Estimated by a model fitted to DFT

Calculations on Fm-3m RbI(110) on Pmc21 AlGaN2(010) [wurtzite (10-10)] with ML-r²SCAN+rVV10 yield a separation work of 0.53 J m-2.
Calculations on tetragonal AlGaAs$_{2}$ (001) [zincblende (100)] with a cubic Co$_{2}$MnGa (100) overlayer with ML-r²SCAN+rVV10 (remark: this method failed a lab check: work of separation) yield a separation work of 2.36 J m-2.
With ML-r²SCAN+rVV10, we obtain for Pnnm Zr2Se(010) on P-4m2 CdZnTe2(100) [zincblende (110)] (remark: this method failed a lab check: work of separation) a separation work of 1.59 J m-2.
Calculations on cubic Ni (100) with a cubic ZrC (100) overlayer with ML-r²SCAN+rVV10 yield a separation work of 3.14 J m-2.
With ML-r²SCAN+rVV10, we obtain for hexagonal CoSn (20$\bar{2}$1) with a cubic La (110) overlayer a separation work of 2.67 J m-2.
With ML-r²SCAN+rVV10, we obtain for Fm-3m Co2MnSi(111) on P-3m1 CaZn2P2(0001) (remark: this method failed a lab check: work of separation) a separation work of 3.05 J m-2.
With ML-r²SCAN+rVV10, we obtain for orthorhombic Ag$_{2}$GeS$_{3}$ (010) with a hexagonal Pt$_{2}$Si$_{3}$ (0001) overlayer (remark: this method failed a lab check: work of separation) a separation work of 1.61 J m-2.
With ML-r²SCAN+rVV10, we obtain for rhombohedral CaGa$_{2}$As$_{2}$ (10$\bar{1}$4) with a cubic Nb (111) overlayer (remark: this method failed a lab check: work of separation) a separation work of 2.42 J m-2.
Calculations on P4/mmm PdHg(101) on Cmcm HfSi2(010) with ML-r²SCAN+rVV10 yield a separation work of 2.73 J m-2.
With ML-r²SCAN+rVV10, we obtain for orthorhombic LaYO$_{3}$ (001) with a tetragonal In (101) overlayer (remark: this method failed a lab check: work of separation) a separation work of 0.91 J m-2.
Calculations on trigonal Ti$_{6}$O (10$\bar{1}$0) with a hexagonal Pt$_{2}$Ge (10$\bar{1}$0) overlayer with ML-r²SCAN+rVV10 yield a separation work of 5.17 J m-2.
With ML-r²SCAN+rVV10, we obtain for the La (111)/KMgF$_{3}$ (110) (cubic perovskite type) interface (remark: this method failed a lab check: a work of adhesion's change between two substrates) an ideal work of separation (W$_{sep}$) of 0.73 J m-2.
Calculations on rhombohedral GeSb$_{2}$Te$_{4}$ (0001) with a cubic Xe (111) overlayer with ML-r²SCAN+rVV10 yield a separation work of 0.19 J m-2.
With ML-r²SCAN+rVV10, we obtain for tetragonal Sr$_{4}$As$_{2}$O (001) with a cubic Mo$_{3}$Ge (100) overlayer (remark: this method failed a lab check: work of separation) a separation work of 2.11 J m-2.
With ML-r²SCAN+rVV10, we obtain for the Ni (001)/MoO$_{2}$ (010) (tugarinovite type) interface (remark: this method has passed no lab check, and failed one on pairs that react) an ideal work of separation (W$_{sep}$) of 2.2 J m-2.
Calculations on trigonal MgBe$_{2}$N$_{2}$ (0001) with a trigonal Ba$_{5}$Nb$_{4}$O$_{15}$ (0001) overlayer with ML-r²SCAN+rVV10 yield a separation work of 0.92 J m-2.